Formula	Symmetry	Functional	Surface energy per unit area [J m⁻²]
monoclinic P3N5(100)	P21/c	ML-DFT-r2SCAN	0.84